# Values estimated by a neural network for real and hypothetical materials (not simulated directly)

Y7Mg2Co2(1 0 0) in Imm2
functional: ML-r²SCAN
vacuum work function: 3.0 eV

Y2Al3(1 3 1) in Cmce
functional: ML-r²SCAN
vacuum work function: 3.7 eV